Please note that all values here are machine-learned estimates of the indicated method's results, not actual calculations or measurements. Some random noise has been added.

Note that the estimated HSE06 Eb (neutral defects, positive if bound) for the complex formed by Au incorporated on the Si sublattice and vanadium in an interstitial position in zinc-blende Si₀.₅Ge₀.₅ (#216, ordered alloy phase) is about 2.09 eV.
Next is the chromium–palladium complex (Cr_Si–Pdᵢ) in zinc-blende SiGe (ordered alloy structure), where estimated HSE06 puts the binding energy (positive if they attract) (between neutral defects) at about 2.0 eV.
Within the estimated HSE06 approximation, the incremental interstitial binding energy for the vacancy-dopant cluster SiV in diamond-cubic Ge (Fd-3m) with the ruthenium interstitial attached (remark: all defects neutral) takes the value about 4.44 eV.
According to estimated HSE06, the binding energy Eb (neutral pair from neutral constituents, energy released on pairing) for the Al_{Ge}–N_{Ge} center in zinc-blende SiGe (compositionally ordered alloy) equals about 1.7 eV.
Within estimated HSE06, the interstitial trapping energy (energy before capture minus energy after, neutral charge states throughout) for an interstitial silver atom attached to a vacancy whose nearest neighbours include four Sb in Si comes to 1.5 eV.
Question: For Si-site La neighboring a Mn interstitial in zinc-blende Si₀.₅Ge₀.₅ (F-43m, alloy in an ordered configuration), what is the binding energy of the complex (neutral pair from neutral constituents, positive if bound) in estimated HSE06? Answer: 1.97 eV.
For the binding energy (neutral defects, energy released on pairing) for the gold-cobalt pair (Au<sub>Ge</sub>–Co<sub>i</sub>) in zinc blende Si<sub>0.5</sub>Ge<sub>0.5</sub> (F-43m, no. 216, an ordered alloy), the estimated HSE06 value is about 1.24 eV.
For a substitutional Ca impurity at the Ge site paired with a substitutional Sb impurity at the Si site (CaGe–SbSi) in zinc-blende SiGe (alloy in an ordered configuration), the E$_{b}$ for neutral defects (energy cost of separating the pair) expected from estimated HSE06 is 1.7 eV.
The total complex binding energy (summed formation energies of the neutral constituents minus that of the neutral cluster) obtained with estimated HSE06 for the vacancy-centred Sb2B2V cluster in diamond cubic Si (Fd-3m) is about 5.28 eV.
If you need the interstitial trapping energy for the cobalt interstitial trapped by a vacancy whose nearest neighbours include two Sn in Ge (remark: all defects neutral), estimated HSE06 gives 2.8 eV.
The estimated HSE06 result for the neutral-interstitial binding energy of interstitial sodium trapped by a dopant-vacancy complex of composition NV in α-Ge is about 2.8 eV.
